Estimated by a model fitted to DFT

## monoclinic ZrO2 in P21/c, Ca_Zr-Cl_i complex
estimated HSE06 results
remark: shallow levels aren't counted
ε(+1/-1) above the valence band maximum: 1.25 eV

## 2H-MoS2 in P63/mmc, complex of Cl on the S site and a N atom at an interstitial site
estimated HSE06 results
remark: shallow levels aren't counted
+1/0 level relative to the VBM: 0.18 eV

## InGaZnO4 in P2/m, B on In's site next to a vacancy of Zn, an ordered alloy
ML-estimated HSE06 results
remark: shallow levels aren't counted
transition level for +2/+1 relative to the VBM: 0.3 eV

## rutile SnO2, 1NN complex of Mg occupying one Sn site with Ga substituting for Sn
ML-estimated HSE06 results
remark: shallow levels aren't counted
0/-1 level, VBM-referenced: 1.02 eV

## 4H-SiC, Be on Si's site next to O on Si's site
ML-predicted HSE06 results
remark: shallow levels aren't counted
transition level above valence band (-1/-2): 2.25 eV

## ZB GaAs, Fe substituting for Ga in the first coordination shell of substitutional Na on the Ga site
ML-predicted HSE06 results
remark: shallow levels aren't counted
position of the 0/-1 level above the VBM: 0.19 eV

## HfO2 in Pca21, B_Hf-F_O pair
surrogate HSE06 results
remark: shallow levels aren't counted
transition level above valence band (+2/+1): 0.68 eV

## bulk hexagonal BN, Mg_B-Zr_B pair
estimated HSE06 results
remark: shallow levels aren't counted
energy of the +1/0 transition above the valence band top: 1.4 eV